- Ba3Hf2MnO9 (C2/m, No. 12): ML-HSE06 predicted electronic band gap 3.41 eV
- La2TiNbO7 (Imma): ML-HSE06 predicted electronic band gap 1.38 eV
- TlAg3BiAs3O8 (P6_3/mmc, No. 194): ML-DD-r²SCANH with spin-orbit coupling predicted electronic band gap 3.13 eV
- K2NiCl5 (I4mm, No. 107): ML-HSE06 predicted electronic band gap 1.16 eV
- Hf3O4Te2 (I4/mmm, No. 139): ML-HSE06 predicted electronic band gap 1.16 eV
- double perovskite Nd2MgTiO6: ML-HSE06 (remark: 4f levels left out) predicted electronic band gap 4.99 eV
- SnBS3 (P21/c): ML-HSE06 predicted electronic band gap 2.27 eV
- Ba2Ca3Bi4 (P21/c): ML-HSE06 predicted electronic band gap 0.40 eV